compound & method & remark & tensile modulus [GPa] \\
\hline
amorphous Te10As5Se85 & ML-r2SCAN+rVV10 & a learned potential made the glass & 12.7 \\
amorphous Sn20As6Ge74 & ML-r2SCAN+rVV10 & a learned potential made the glass & 67 \\